Na2Ru3(10-14) (R-3m)
functional: ML-DFT-r2SCAN
surface energy: 0.55 J m-2

HfLiZn2 (Cmcm)
functional: ML-DFT-r2SCAN
ħω_p: 4.02 eV

TlAsI2Cl8 (P-1)
functional: ML-r²SCAN+rVV10
formation energy per atom: -0.65 eV per atom

Immm RbO(001) on I-42d AgGaSe2(110)
functional: ML-r²SCAN+rVV10
remark: this method failed a lab check
interface separation energy: 0.38 J m-2